K2NaLaAl2Sb4 [P-4m2] | ML-DD-r²SCANH with spin-orbit coupling | Eg^dir − Eg (DD-r2SCANH) 0.03 eV
Bi10W3O24 [C2] | ML-DD-r²SCANH with spin-orbit coupling | Eg^dir − Eg (DD-r2SCANH) 0.05 eV
tetragonal tantalum oxyphosphate | ML-DD-r²SCANH with spin-orbit coupling | Eg^dir − Eg (DD-r2SCANH) 0.27 eV
InAl2As3 [R-3] | ML-DD-r²SCANH with spin-orbit coupling | Eg^dir − Eg (DD-r2SCANH) 0.01 eV
RbTlBr4 [P212121] | ML-DD-r²SCANH with spin-orbit coupling | Eg^dir − Eg (DD-r2SCANH) 0.00 eV
Rb2CdGeS4 [Pmn21] | ML-DD-r²SCANH with spin-orbit coupling | Eg^dir − Eg (DD-r2SCANH) 0.00 eV
Ca2AgAlAs2Se [P2/m] | ML-DD-r²SCANH with spin-orbit coupling | Eg^dir − Eg (DD-r2SCANH) 0.00 eV
Sr2Sc2SnS7 [P21/m] | ML-DD-r²SCANH with spin-orbit coupling | Eg^dir − Eg (DD-r2SCANH) 0.01 eV
Ba3CdHg2O6 [P321] | ML-DD-r²SCANH with spin-orbit coupling | Eg^dir − Eg (DD-r2SCANH) 0.12 eV
MnGd2AsTe2O10 [P-1] | ML-DD-r²SCANH with spin-orbit coupling | Eg^dir − Eg (DD-r2SCANH) 0.06 eV
BaBi4O8 [P-1] | ML-DD-r²SCANH with spin-orbit coupling | Eg^dir − Eg (DD-r2SCANH) 0.11 eV
ZnHfF6 [R-3] | ML-DD-r²SCANH with spin-orbit coupling | Eg^dir − Eg (DD-r2SCANH) 0.04 eV
BaGaAlTe4 [P1] | ML-DD-r²SCANH with spin-orbit coupling | Eg^dir − Eg (DD-r2SCANH) 0.25 eV
AuAlSiO4 [R3c] | ML-DD-r²SCANH with spin-orbit coupling | Eg^dir − Eg (DD-r2SCANH) 0.02 eV
InAl2PN4 [Pmn21] | ML-DD-r²SCANH with spin-orbit coupling | Eg^dir − Eg (DD-r2SCANH) 0.31 eV
Rb3TlTiO2F4 [I4mm] | ML-DD-r²SCANH with spin-orbit coupling | Eg^dir − Eg (DD-r2SCANH) 0.70 eV
SrBe2N2 [I4/mcm] | ML-DD-r²SCANH with spin-orbit coupling | Eg^dir − Eg (DD-r2SCANH) 0.11 eV
TbWN3 [C2/c] | ML-DD-r²SCANH with spin-orbit coupling (remark: 4f levels left out) | Eg^dir − Eg (DD-r2SCANH) 0.18 eV
CsLaMo2O8 [C2/m] | ML-DD-r²SCANH with spin-orbit coupling | Eg^dir − Eg (DD-r2SCANH) 0.04 eV
AgB2TaS4 [P-42m] | ML-DD-r²SCANH with spin-orbit coupling | Eg^dir − Eg (DD-r2SCANH) 0.18 eV
strontium pyroantimonate (Sr2Sb2O7) [Fd-3m] | ML-DD-r²SCANH with spin-orbit coupling | Eg^dir − Eg (DD-r2SCANH) 0.01 eV
SrZn2O(TeO3)2 [R32] | ML-DD-r²SCANH with spin-orbit coupling | Eg^dir − Eg (DD-r2SCANH) 0.12 eV
ordered Cd0.25Mg0.75S [Pmn21] | ML-DD-r²SCANH with spin-orbit coupling | Eg^dir − Eg (DD-r2SCANH) 0.00 eV
Ca2ZrTiSi2O10 [P-1] | ML-DD-r²SCANH with spin-orbit coupling | Eg^dir − Eg (DD-r2SCANH) 0.04 eV
Li2AcAlS4 [P3121] | ML-DD-r²SCANH with spin-orbit coupling | Eg^dir − Eg (DD-r2SCANH) 0.01 eV
Be4B6O12Se [R3c] | ML-DD-r²SCANH | Eg^dir − Eg (DD-r2SCANH) 0.01 eV
Mg2Sb2O7 [R-3c] | ML-DD-r²SCANH with spin-orbit coupling | Eg^dir − Eg (DD-r2SCANH) 0.02 eV
Ra5Ge2N6 [P-1] | ML-DD-r²SCANH with spin-orbit coupling | Eg^dir − Eg (DD-r2SCANH) 0.07 eV
RbBiO2 [Pbcm] | ML-DD-r²SCANH with spin-orbit coupling | Eg^dir − Eg (DD-r2SCANH) 0.04 eV
MgZn3CdHgTe4Se2 [P21/c] | ML-DD-r²SCANH with spin-orbit coupling | Eg^dir − Eg (DD-r2SCANH) 0.00 eV
AlV8Ga7O32 [Pc] | ML-DD-r²SCANH | Eg^dir − Eg (DD-r2SCANH) 0.03 eV
MgRh2S4 [Pnma] | ML-DD-r²SCANH | Eg^dir − Eg (DD-r2SCANH) 0.06 eV